Estimates, from a fitted model

# ML-estimated electron effective mass [free electron masses]
LaInAs₂ 0.18
RbInO₂ 0.31
RbBaP3O9 (space group Pnma) 0.54
CsBaSb 0.35